Task: estimate the ML-r2SCAN meta-GGA result for rhombohedral Sr3Y4O9 (space group #146).
Answer: maximum effective transverse piezoelectric coefficient e_31,f 0.4 C m⁻²

Task: estimate the ML-r2SCAN+rVV10 and r2SCAN result for Al3AgSe3S2 (space group I-42d).
Answer: maximum effective transverse piezoelectric coefficient e_31,f 0.20 C m⁻²

Q: What does ML-r2SCAN+rVV10 and r2SCAN give for tetragonal Ca4P2S (space group #122)?
A: The maximum effective transverse piezoelectric coefficient e_31,f is 0.6 C m⁻².

Task: estimate the ML-r2SCAN meta-GGA result for Mg4Zn2Te3Se3 (space group P-4m2).
Answer: maximum effective transverse piezoelectric coefficient e_31,f 0.13 C m⁻²

Q: What does ML-r2SCAN+U and PBEsol+U give for tetragonal MnCrSnO6 (space group #102)?
A: The maximum effective transverse piezoelectric coefficient e_31,f is 0.31 C m⁻².

Q: What does ML-r2SCAN+U and HSE06 give for triclinic MnTa3(VO4)6 (space group #1)?
A: The maximum effective transverse piezoelectric coefficient e_31,f is 0.5 C m⁻².

Task: estimate the ML-r2SCAN meta-GGA result for Ba2Ti3Cr9Ag9S27 (space group Cm).
Answer: maximum effective transverse piezoelectric coefficient e_31,f 0.4 C m⁻²

Q: What does ML-r2SCAN+rVV10 and r2SCAN give for trigonal Mo2SeO3 (space group #156)?
A: The maximum effective transverse piezoelectric coefficient e_31,f is 0.28 C m⁻².

Q: What does ML-r2SCAN+U+rVV10 and HSE06 give for cubic Zr3H3LiMnO6 (space group #198)?
A: The maximum effective transverse piezoelectric coefficient e_31,f is 0.33 C m⁻².

Task: estimate the ML-r2SCAN+rVV10 and r2SCAN result for triclinic BaAg2SnSe3Te (space group #1).
Answer: maximum effective transverse piezoelectric coefficient e_31,f 0.32 C m⁻²

Task: estimate the ML-r2SCAN meta-GGA result for monoclinic Ba3CaMg4F16 (space group #8).
Answer: maximum effective transverse piezoelectric coefficient e_31,f 0.9 C m⁻²

Q: What does ML-r2SCAN meta-GGA give for monoclinic GeNTe (space group #8)?
A: The maximum effective transverse piezoelectric coefficient e_31,f is 0.21 C m⁻².